Approximate values: calculated results with some random noise added.

The value we adopt for the approximate HSE06 binding energy (> 0 is attractive) for neutral defects of gallium replacing hafnium adjacent to lanthanum replacing zirconium (Ga_Hf–La_Zr) in ordered Hf0.5Zr0.5O2 (Pc, an ordered alloy) (remark: the host may rearrange around Ga_Hf–La_Zr(0)) is about 1.5 eV.
Note that the approximate HSE06 binding energy (> 0 is attractive) for neutral defects for a hafnium vacancy adjacent to an interstitial hydrogen atom (V_Hf–H_i) in monoclinic HfO2 (remark: the host may rearrange around v_Hf–H_i(0); the host may rearrange around v_Hf(0)) is 5.12 eV.
The value we adopt for the approximate HSE06 binding energy (> 0 is attractive) for neutral defects of gallium replacing zinc adjacent to an interstitial hydrogen atom (Ga_Zn–H_i) in wurtzite ZnO (P6_3mc) is -0.51 eV.
Approximate HSE06 binding energy (> 0 is attractive) for neutral defects for interstitial nitrogen adjacent to interstitial nitrogen (N_i–N_i) in wurtzite AlN (P6_3mc): 1.8 eV.
Approximate HSE06 puts the binding energy (> 0 is attractive) for neutral defects for gallium replacing aluminum adjacent to magnesium replacing aluminum (Ga_Al–Mg_Al) in theta-Al2O3 at about -0.5 eV.
Based on approximate HSE06, the binding energy (> 0 is attractive) for neutral defects for F on O's site next to Mg on Al's site in θ-Al2O3 (C2/m) is estimated at 6.66 eV.
Checked the approximate HSE06 binding energy (> 0 is attractive) for neutral defects for boron replacing carbon adjacent to oxygen replacing carbon (B_C–O_C) in β-SiC and got 2.5 eV.
Turning to arsenic replacing silicon adjacent to a silicon vacancy (As_Si–V_Si) in 4H-SiC (remark: As_Si–v_Si(0) can rearrange into a lower defect; As_Si–v_Si can rearrange into a lower defect; v_Si can rearrange into a lower defect), the approximate HSE06 binding energy (> 0 is attractive) for neutral defects amounts to about 2.28 eV.
Turning to aluminum replacing zirconium adjacent to aluminum replacing zirconium (Al_Zr–Al_Zr) in ordered Hf0.5Zr0.5O2 (Pc, an ordered alloy) (remark: the host may rearrange around Al_Zr–Al_Zr(0)), the approximate HSE06 binding energy (> 0 is attractive) for neutral defects amounts to about 0.99 eV.
Density functional theory with approximate HSE06 puts the binding energy (> 0 is attractive) for neutral defects for yttrium replacing aluminum adjacent to zinc replacing aluminum (Y_Al–Zn_Al) in corundum (Al2O3) at about 0.6 eV.
The short answer is that the approximate HSE06 binding energy (> 0 is attractive) for neutral defects for Se on Si's site next to Zn on Si's site in diamond cubic Si (Fd-3m) is 3.4 eV.
Approximate HSE06 binding energy (> 0 is attractive) for neutral defects for F on O's site next to a vacancy of Ti in anatase TiO2 (I41/amd) (remark: the host may rearrange around F_O–v_Ti(0); the host may rearrange around v_Ti(0)): 2.4 eV.
The binding energy (> 0 is attractive) for neutral defects for Zr on Ga's site next to interstitial H in beta-Ga2O3 (C2/m), according to approximate HSE06, is 0.1 eV.
